README: all listed values are machine-learned estimates of what the stated method would give and should not be cited as calculations or measurements. Some random noise has been added.

For the neutral-pair binding energy (positive when the pair is more stable than its separate neutral parts) of the first-neighbour pair formed by interstitial B and a vacancy left by a missing Mg atom in rock-salt MgO, ML-HSE06 yields 7.2 eV.
As for the O_i defect at the YRh2/Si(001) interface (remark: an idealized interface), the bulk-to-interface segregation energy with ML-r2SCAN comes out at -0.6 eV.
For the binding energy (cost of moving the two defects far apart, all species neutral) of an extra Mn atom between lattice sites in the first coordination shell of interstitial Nb in ZnTe, ML-HSE06 yields 2.79 eV.
We consider the In(101)/ZnO(10-10) (wurtzite structure) boundary decorated with B at an areal density of 8.5 nm^-2 (remark: not checked against measurements), for which the ML-r2SCAN relaxed work of adhesion is about 1.2 J/m2.
The table lists the ML-r2SCAN relaxed work of separation (cost per unit area of detaching the film, with the impurity on the more favourable face) for RuAl(110) deposited over S at a dose of 1.1e15 cm^-2 on NiGe(011) (MnP structure) (remark: not checked against measurements) as about 0.5 J/m².
If you need the incremental interstitial binding energy for a cluster of two Sn substituted next to a vacancy in Si (Fd-3m) after capturing an extra Pd atom between lattice sites (remark: all defects neutral), ML-HSE06 gives about 2.76 eV.
In this work, the neutral complex binding energy for Y2O3 (Ia-3) containing Ba substituting for Y and Pt on the Y sublattice as nearest neighbours at the ML-HSE06 level is 0.97 eV.
